Surrogate-model predictions

Within ML-estimated HSE06, a complex of an aluminum-on-carbon substitution and a boron-on-silicon substitution in 4H-carborundum (P6_3mc) is found to have a binding energy (positive if they attract) (Al_C(+2) + B_Si(-1) → Al_C–B_Si(+1)) of 2.62 eV.

A complex of a carbon-on-oxygen substitution and a tungsten-on-hafnium substitution in polar orthorhombic hafnium dioxide (Pca2_1) was studied in ML-predicted HSE06, where its binding energy (positive if they attract) (between neutral defects) equals 3.14 eV.

Within ML-predicted HSE06, a complex of a molybdenum-on-gallium substitution and a gallium vacancy defect in α-gallium(III) nitride is found to have a binding energy (positive if they attract) (Mo_Ga(+2) + v_Ga(-1) → Mo_Ga–v_Ga(+1)) of 2.41 eV.

Within estimated HSE06, W on Ga's site next to interstitial C in beta-Ga2O3 (C2/m) is found to have a binding energy (positive if they attract) (Fermi level at the host's own trapped hole's level) of -3.02 eV.